# Learned estimates of DFT results (not calculations)

ML-HSE06+SOC predicts that an AlGaN (Al fraction 0.25)/InAlN (In fraction 0.0625) heterostructure, (10−10) orientation, at the in-plane lattice constant of GaN (remark: this method failed a lab check) has a hole barrier from Al0.25Ga0.75N into In0.0625Al0.9375N of 0.39 eV. ML-HSE06+SOC gives Mg0.125Zn0.875O/Cd0.25Zn0.75O on Cd0.25Zn0.75O(10−10) (remark: this method failed a lab check) a hole barrier from Mg0.125Zn0.875O into Cd0.25Zn0.75O of -0.12 eV.